Q: What does ML-r2SCAN+rVV10 give for the Lu3ScS6 (111) surface (space group Ia-3, cubic)?
A: The ionization potential is 6.08 eV.

Q: What does ML-r²SCAN give for the LiY2AgO4 (101) surface (space group P2_1, monoclinic)?
A: The ionization potential is 4.81 eV.

Task: estimate the ML-r2SCAN+rVV10 result for the SrCuSb2W3O14 (10-10) surface (space group R32, rhombohedral).
Answer: ionization potential 6.33 eV

Q: What does ML-r²SCAN give for the Pr3FeO6 (21-31) surface (space group R-3, rhombohedral) (remark: 4f levels left out)?
A: The ionization potential is 4.18 eV.

Task: estimate the ML-r2SCAN+rVV10 result for the ZnSe (10-10) surface (space group P6_3/mmc, hexagonal).
Answer: ionization potential 5.67 eV

Task: estimate the ML-r2SCAN+rVV10 result for the (001) surface of Al2Sn2O7 (space group P21/m).
Answer: ionization potential 7.84 eV

Task: estimate the ML-r2SCAN+rVV10 result for the (0001) surface of TlAcSe2 (space group R-3m).
Answer: ionization potential 4.66 eV

Q: What does ML-r2SCAN+rVV10 give for the HgThS3 (113) surface (space group P-1, triclinic)?
A: The ionization potential is 6.18 eV.

Task: estimate the ML-r2SCAN+rVV10 result for the Cs7Ca2H11 (110) surface (space group I4/mmm, tetragonal).
Answer: ionization potential 3.63 eV

Task: estimate the ML-r²SCAN result for the Ti2Al2O7 (110) surface (space group C2/m, monoclinic).
Answer: ionization potential 7.64 eV

Q: What does ML-r2SCAN+rVV10 give for the B3AsO6 (001) surface (space group P2_12_12_1, orthorhombic)?
A: The ionization potential is 7.74 eV.

Q: What does ML-r²SCAN give for the Ba3ZnO4 (110) surface (space group Pmc2_1, orthorhombic)?
A: The ionization potential is 3.05 eV.

Task: estimate the ML-r2SCAN+rVV10 result for the BiVO4 (010) surface (space group P-1, triclinic).
Answer: ionization potential 7.19 eV

Task: estimate the ML-r²SCAN result for the ZnCO3 (001) surface (space group Pmmn, orthorhombic).
Answer: ionization potential 7.02 eV

Task: estimate the ML-r2SCAN+rVV10 result for the (100) surface of ZnPd3F8 (space group Cmmm).
Answer: ionization potential 6.91 eV

Task: estimate the ML-r²SCAN result for the Cd2SnHfN4 (010) surface (space group Pmn2_1, orthorhombic).
Answer: ionization potential 5.10 eV

Task: estimate the ML-r²SCAN result for the ordered Mg0.4Hg0.2Cd0.4Se (30-2) surface (space group C2, monoclinic).
Answer: ionization potential 6.15 eV

Task: estimate the ML-r2SCAN+rVV10 result for the BaSrOTe (001) surface (space group P4/nmm, tetragonal).
Answer: ionization potential 4.08 eV

Q: What does ML-r2SCAN+D4 give for the ScSbTe3 (101) surface (space group Pnma, orthorhombic)?
A: The ionization potential is 4.82 eV.

Q: What does ML-r²SCAN give for the K2S3O7 (01-2) surface (space group P-1, triclinic)?
A: The ionization potential is 6.20 eV.

Q: What does ML-r²SCAN give for the (001) surface of Tl2Se2O5 (space group P1)?
A: The ionization potential is 5.63 eV.

Q: What does ML-r2SCAN+rVV10 give for the (100) surface of ZnInAsSe (space group Pmn21)?
A: The ionization potential is 5.43 eV.

Task: estimate the ML-r2SCAN+U result for the CuMoTeO6 (010) surface (space group Pc, monoclinic).
Answer: ionization potential 7.44 eV

Task: estimate the ML-r²SCAN result for the KCr3Ir2S8 (20-1) surface (space group C2/m, monoclinic).
Answer: ionization potential 3.70 eV